Estimated by a model fitted to DFT

Task: estimate the ML-HSE06 result for Mn migration by the interstitial mechanism in ZrO2 [P42/nmc] (tetragonal, charge 0).
Answer: migration barrier 1.64 eV

Q: What does ML-predicted HSE06 give for vacancy-mediated As diffusion on the O sublattice in zircon-type ZrSiO$_4$ (q = +1)?
A: The migration barrier is 2.65 eV.

Task: estimate the ML-predicted HSE06 result for Si migration by the vacancy mechanism in AlN [P63mc] (wurtzite, on N's site, paired with a vacancy of N, charge +2).
Answer: migration barrier 3.71 eV

Q: What does estimated HSE06 give for interstitial Cu diffusion in orthorhombic yttrium trifluoride (q = +2)?
A: The migration barrier is 1.6 eV.

Task: estimate the surrogate r2SCAN result for Pt migration by the interstitial mechanism in YOF [R-3m] (rhombohedral, charge +2).
Answer: migration barrier 2.04 eV

Task: estimate the ML-predicted r2SCAN result for interstitial Au diffusion in hexagonal lanthanum(III) oxide (q = +3).
Answer: migration barrier 1.31 eV

Q: What does ML-r2SCAN give for interstitial Mo diffusion in garnet Y$_3$Al$_5$O$_{12}$ (q = +2)?
A: The migration barrier is 1.2 eV.

Task: estimate the ML-predicted HSE06 result for interstitial Cr diffusion in Si (elemental silicon) (q = +1).
Answer: migration barrier 0.72 eV